Estimated by a model fitted to DFT

| Crystal | Functional | Remark | Work of separation [J m⁻²] |
|---|---|---|---|
| Pm-3m MgAu (110)/Fm-3m SrF2 (110) interface | surrogate r2SCAN+rVV10 | this method failed a lab check: work of separation | 0.6 |
| Im-3m Cs (100)/P6_3/mmc PtSb (10-10) interface | surrogate r2SCAN+rVV10 | - | 1.16 |